Machine-learning estimates, not calculations

crystal	space group	system	theory	result
4H-SiC	-	complex of Pt replacing a C atom and Y replacing a Si atom	ML-estimated HSE06	fixed-charge binding energy for Pt_C(+2) + Y_Si(-1) → Pt_C–Y_Si(+1) 1.98 eV
β-Ga2O3	-	nearest-neighbour pair of a single Ga vacancy and a vacant Ga site	estimated HSE06	binding energy (attraction positive) for v_Ga(-2) + v_Ga(-2) → v_Ga–v_Ga(-4) -0.24 eV
monoclinic ZrO2	-	As_O-Ti_Zr pair	ML-estimated HSE06	complex binding energy, As_O(+1) + Ti_Zr(0) → As_O–Ti_Zr(+1) 0.92 eV
diamond-cubic Ge	Fd-3m	Al_Ge substitution next to substitutional In on the Ge sublattice	ML-estimated HSE06	complex binding energy with E_F at the conduction band's bottom -0.64 eV